Estimated by a model fitted to DFT

We ran ML-predicted r²SCAN+rVV10 on Pnnm RuAs2(101) on F-43m ZnTe(110) and found that its work of separation is 0.9 J/m².